# Learned estimates of DFT results for known or invented materials

Compound, Functional, Remark, Predicted Tauc gap [eV]
amorphous Hf43Ti38Al19 oxide, ML-r2SCAN with HSE06's shift, a learned potential made the glass; this method failed a lab check, 4.26
amorphous Ge74Hf14Nb12 oxide, ML-r2SCAN with HSE06's shift, a learned potential made the glass; this method failed a lab check, 4.86